Surrogate-model predictions

According to estimated HSE, a Na_{B}-Be_{B} pair in h-BN (remark: shallow levels aren't counted) has a transition level above valence band (0/-1) of 1.52 eV.